Machine-learning estimates for materials that may not exist (not first-principles results):

At the ML-r²SCAN with HSE06 band edges level, N(O) in calcium tin oxide (Ca2SnO4) in Pbam, #55 (remark: further charges may be stable) shows a transition level above valence band (0/-1) of 2.4 eV.
According to ML-HSE06, W(Ta) in indium tantalum oxide (InTaO4) in P2/c, #13 (remark: further charges may be stable) has a transition level above valence band (0/-1) of 4.6 eV.
According to ML-r²SCAN with HSE06 band edges, Sc(Zr) in scandium zirconium oxide (Sc2Zr5O13) in P1, #1 (remark: further charges may be stable) has a transition level above valence band (0/-1) of 0.9 eV.
At the ML-r²SCAN with HSE06 band edges level, interstitial Si in SnSi in P63mc (remark: further charges may be stable) shows a transition level above valence band (0/-1) of 0.6 eV.